Formula & Symmetry & Functional & Remark & Result \\
\hline
MoSi₂(101) contact on Ba₂ZnAs₂(010) & - & ML-r²SCAN+rVV10 with HSE06 band edges & this method failed a lab check & electron barrier 0.3 eV \\
Na9Co2O7 & Pca21 & ML-r²SCAN+U & - & mean electron effective mass 32 electron masses \\